Machine-learning estimates, not calculations

We ran surrogate DFT (r2SCAN) on Re diffusing interstitially in SiC in P6₃mc, #186 (4H, q=+2) and found that its migration barrier is 2.57 eV.